Estimated by a model fitted to DFT

Within ML-estimated r2SCAN meta-GGA, vacancy-mediated niobium diffusion on the silicon sublattice in 4H-SiC (net charge 0) is found to have a migration barrier of 4.64 eV.